Estimated by a model fitted to DFT

According to ML-estimated r2SCAN+rVV10, cubic TaC(100)/hexagonal ZrB<sub>2</sub>(0001) has a work of separation W<sub>sep</sub> of 3.79 J/m2. According to ML-estimated r2SCAN+rVV10, P6/mmm BaAg5(0001) on P6/mmm TiB2(0001) has a work of separation W<sub>sep</sub> of 3.32 J/m2. According to ML-estimated r2SCAN+rVV10, β-Mn-type Mo<sub>3</sub>Al<sub>2</sub>C(100)/hexagonal LiPd(0001) has a work of separation W<sub>sep</sub> of 3.33 J/m2. According to ML-estimated r2SCAN+rVV10, orthorhombic RuB<sub>2</sub>(110)/fcc Pt(110) has a work of separation W<sub>sep</sub> of 4.61 J/m2. At the ML-estimated r2SCAN+rVV10 level, orthorhombic Ag<sub>3</sub>Sn(100)/trigonal MgCl<sub>2</sub>(0001) (remark: this method failed a lab check: work of separation) shows a work of separation W<sub>sep</sub> of 0.24 J/m2. According to ML-estimated r2SCAN+rVV10, fcc Al(111)/fluorite-type PrH<sub>2</sub>(110) has a work of separation W<sub>sep</sub> of 1.26 J/m2. At the ML-estimated r2SCAN+rVV10 level, Pm-3m NiAl(110) on R3m MoS2(0001) (remark: this method failed a lab check: work of separation) shows a work of separation W<sub>sep</sub> of 0.53 J/m2. According to ML-estimated r2SCAN+rVV10, hexagonal Ru(10-10)/trigonal MgO<sub>2</sub>H<sub>2</sub>(0001) (remark: this method failed a lab check: work of separation) has a work of separation W<sub>sep</sub> of 0.55 J/m2. According to ML-estimated r2SCAN+rVV10, fcc Pb(100)/trigonal Ta<sub>2</sub>C(0001) has a work of separation W<sub>sep</sub> of 2.52 J/m2. According to ML-estimated r2SCAN+rVV10, hexagonal ScB<sub>2</sub>(0001)/cubic K<sub>2</sub>SiF<sub>6</sub>(111) (remark: this method failed a lab check: work of separation) has a work of separation W<sub>sep</sub> of 0.29 J/m2. According to ML-estimated r2SCAN+rVV10, trigonal ThCu<sub>2</sub>P<sub>2</sub>(0001)/zinc-blende BeTe(111)B has a work of separation W<sub>sep</sub> of 1.07 J/m2. According to ML-estimated r2SCAN+rVV10, Pm-3m TbZn(110) on F-43m ZnS(110) (remark: this method failed a lab check: work of separation) has a work of separation W<sub>sep</sub> of 1.65 J/m2. At the ML-estimated r2SCAN+rVV10 level, fluorite-type PtIn<sub>2</sub>(111)/orthorhombic Pd<sub>2</sub>B(010) shows a work of separation W<sub>sep</sub> of 2.07 J/m2. At the ML-estimated r2SCAN+rVV10 level, I-42d CdGeAs2(110) on P-4m2 AlInAs2(100) [zincblende (110)] shows a work of separation W<sub>sep</sub> of 1.58 J/m2. According to ML-estimated r2SCAN+rVV10, rhombohedral Bi<sub>4</sub>Se<sub>3</sub>(0001)/β-W(100) has a work of separation W<sub>sep</sub> of 2.55 J/m2. At the ML-estimated r2SCAN+rVV10 level, orthorhombic HfSi<sub>2</sub>(010)/cubic Nb<sub>3</sub>Ge(100) shows a work of separation W<sub>sep</sub> of 4.27 J/m2. At the ML-estimated r2SCAN+rVV10 level, C2/m Ni3Sn4(001) on I4/mmm MoSi2(110) shows a work of separation W<sub>sep</sub> of 2.67 J/m2. At the ML-estimated r2SCAN+rVV10 level, B2 PrMg(110)/tetragonal Hf<sub>2</sub>Si(001) shows a work of separation W<sub>sep</sub> of 2.67 J/m2. At the ML-estimated r2SCAN+rVV10 level, orthorhombic BaAg<sub>2</sub>(121)/tetragonal ZnF<sub>2</sub>(101) (remark: this method failed a lab check: work of separation) shows a work of separation W<sub>sep</sub> of 1.31 J/m2. At the ML-estimated r2SCAN+rVV10 level, hexagonal Be(10-11)/cubic LaPt<sub>2</sub>(111) shows a work of separation W<sub>sep</sub> of 2.91 J/m2. According to ML-estimated r2SCAN+rVV10, Mg(0001) in contact with WO<sub>3</sub>(001) (monoclinic tungsten trioxide type) (remark: this method failed a lab check: a work of adhesion's change between two substrates) has a work of separation W<sub>sep</sub> of 1.91 J/m2. At the ML-estimated r2SCAN+rVV10 level, orthorhombic AuSn<sub>4</sub>(110)/cubic NiAl(110) shows a work of separation W<sub>sep</sub> of 1.86 J/m2. According to ML-estimated r2SCAN+rVV10, Cmcm ZrSi2(001) on C2/m Hf2Te(001) has a work of separation W<sub>sep</sub> of 1.92 J/m2. According to ML-estimated r2SCAN+rVV10, tetragonal TiSb<sub>2</sub>(101)/tetragonal AgInS<sub>2</sub>(101) (remark: this method failed a lab check: work of separation) has a work of separation W<sub>sep</sub> of 1.05 J/m2.